- a-(MgO)₀.₄₂₇(HfO₂)₀.₃₅₄(Al₂O₃)₀.₁₇₇(Ta₂O₅)₀.₀₄₃: ML-r2SCAN+rVV10 (remark: a learned potential made the glass) mass per unit volume 5.9 g/cc
- a-ZrO₂–MgO–HfO₂ (76 mol% ZrO₂, 13 mol% MgO, 11 mol% HfO₂): ML-r2SCAN+rVV10 (remark: a learned potential made the glass) mass per unit volume 5.8 g/cc
- a-Ge₇As₅₄Te₂₁Se₁₈ (at.%): ML-r2SCAN+rVV10 (remark: a learned potential made the glass) mass per unit volume 4.9 g/cc
- a-(SnO₂)₀.₆₁₆(Al₂O₃)₀.₂₁₄(HfO₂)₀.₁₂₆(In₂O₃)₀.₀₄₄: ML-r2SCAN+rVV10 (remark: a learned potential made the glass) mass per unit volume 6.1 g/cc
- a-Ge₅As₈Se₈₇ (at.%): ML-r2SCAN+rVV10 (remark: a learned potential made the glass) mass per unit volume 4.2 g/cc
- a-(Ta₂O₅)₀.₂₇₁(SrO)₀.₅(Al₂O₃)₀.₁₅₇(SnO₂)₀.₀₇₁: ML-r2SCAN+rVV10 (remark: a learned potential made the glass) mass per unit volume 5.9 g/cc
- a-Ag₂₃Y₁₆Te₁₃Se₄₈ (at.%): ML-r2SCAN+rVV10 (remark: a learned potential made the glass) mass per unit volume 6.1 g/cc
- a-Ge₂₃Sb₃₈Te₃₉ (at.%): ML-r2SCAN+rVV10 (remark: a learned potential made the glass) mass per unit volume 5.8 g/cc
- amorphous Si62Mg34Pd4 oxynitride with 60% N: ML-r2SCAN+rVV10 (remark: a learned potential made the glass) mass per unit volume 3.1 g/cc
- Fe₆₃Nb₁₂B₂₅ amorphous alloy (at.%): ML-DFT (r2SCAN) (remark: a learned potential made the glass) mass per unit volume 7.4 g/cc
- Ni₈₉Zr₇P₄ amorphous alloy (at.%): ML-DFT (r2SCAN) (remark: a learned potential made the glass) mass per unit volume 8.7 g/cc
- Fe₄₅Cu₁₅Ta₁₄B₂₆ amorphous alloy (at.%): ML-DFT (r2SCAN) (remark: a learned potential made the glass) mass per unit volume 9.5 g/cc
- a-Zr₁₄Ge₅Se₇₄S₇ (at.%): ML-r2SCAN+rVV10 (remark: a learned potential made the glass) mass per unit volume 4.3 g/cc
- a-(Bi₂O₃)₀.₃₉(La₂O₃)₀.₃₃(Nb₂O₅)₀.₂₈: ML-r2SCAN+rVV10 (remark: a learned potential made the glass) mass per unit volume 6.7 g/cc
- a-Pb₅Se₈₅S₁₀ (at.%): ML-r2SCAN+rVV10 (remark: a learned potential made the glass) mass per unit volume 4.2 g/cc
- amorphous Si63Te16Al15B6 oxide: ML-r2SCAN+rVV10 (remark: a learned potential made the glass) mass per unit volume 2.9 g/cc
- a-(HfO₂)₀.₄₈₂(Y₂O₃)₀.₁₇₆(GeO₂)₀.₂(SiO₂)₀.₁₄₁: ML-r2SCAN+rVV10 (remark: a learned potential made the glass) mass per unit volume 6.5 g/cc
- Al₈₆La₁₄ amorphous alloy (at.%): ML-r2SCAN+rVV10 (remark: a learned potential made the glass) mass per unit volume 4.1 g/cc
- amorphous Y59Zr24Ge17 oxide: ML-r2SCAN+rVV10 (remark: a learned potential made the glass) mass per unit volume 5.2 g/cc
- Mo₇₁Si₁₇B₁₂ amorphous alloy (at.%): ML-DFT (r2SCAN) (remark: a learned potential made the glass) mass per unit volume 8.6 g/cc
- a-La₀.₅₅Al₀.₄₅O₀.₆₇N₀.₅₅: ML-r2SCAN+rVV10 (remark: a learned potential made the glass) mass per unit volume 5.2 g/cc
- Fe₅₀Co₁₆Ba₈P₂₆ amorphous alloy (at.%): ML-DFT (r2SCAN) (remark: a learned potential made the glass) mass per unit volume 6.4 g/cc
- a-Hf₀.₄₆Al₀.₃₈Y₀.₁₆O₀.₀₉N₁.₀₉: ML-r2SCAN+rVV10 (remark: a learned potential made the glass) mass per unit volume 7.1 g/cc
- a-(ZrO₂)₀.₅₇₈(Al₂O₃)₀.₁₅₆(TiO₂)₀.₁₉₇(PbO)₀.₀₆₉: ML-r2SCAN+rVV10 (remark: a learned potential made the glass) mass per unit volume 4.9 g/cc